Machine-learning estimates, not calculations

{"formula": "cubic diamond (C)", "case": "nearest-neighbor pair of a palladium atom occupying a carbon site and niobium on the carbon site", "xc": "ML-HSE06", "binding energy, neutral complex from neutral partners [eV]": 3.95}
{"formula": "Hf0.5Zr0.5O2 in hafnia's polar orthorhombic form, with Hf and Zr in alternate (001) planes", "case": "one N atom in an interstitial position and Mg on the Hf sublattice on neighbouring sites", "xc": "ML-estimated HSE06", "binding energy (positive if they attract) (Mg_Hf(-2) + N_i(+1) → Mg_Hf–N_i(-1)) [eV]": 0.97}
{"formula": "4H-SiC", "case": "O_C-Sc_Si pair", "xc": "ML-HSE06", "binding energy of the neutral pair [eV]": 3.86}
{"formula": "monoclinic HfO2", "case": "one Cr atom in an interstitial position and Lu substituting for Hf side by side", "xc": "ML-estimated HSE06", "fixed-charge binding energy for Lu_Hf(-1) + Cr_i(+3) → Lu_Hf–Cr_i(+2) [eV]": 0.93}
{"formula": "silicon", "case": "Li_i-Li_i pair", "xc": "ML-HSE06", "binding energy, neutral complex from neutral partners [eV]": -0.03}
{"formula": "zinc-blende ZnS", "sg": "F-43m", "case": "P at a site normally held by Zn with substitutional Ag on the Zn site as its nearest neighbour", "xc": "ML-predicted HSE06", "E_B (neutral) [eV]": 2.48}
{"formula": "ZrSiO4", "sg": "I41/amd", "case": "Ta on the Zr sublattice as a nearest neighbour of Ca substituting for Si", "xc": "ML-predicted HSE06", "complex binding energy for total charge -1 [eV]": 1.09}
{"formula": "wurtzite GaN", "case": "P_N-Fe_i complex", "xc": "ML-HSE06", "binding energy (positive if they attract) (P_N(0) + Fe_i(+1) → P_N–Fe_i(+1)) [eV]": 0.22}